formula, symmetry, system, functional, remark, result
a-Al₂₀.₄Si₁₇.₄O₅₆N₆.₂, -, -, ML-r2SCAN+rVV10, a learned potential made the glass, Young's modulus (Y) 119 GPa
Ba₃In₂Se₆, No. 146, Seᵢ defect, ML-r2SCAN+rVV10 with HSE06 band edges, further charges may be stable, transition level ε(+/0) measured from the VBM 0.51 eV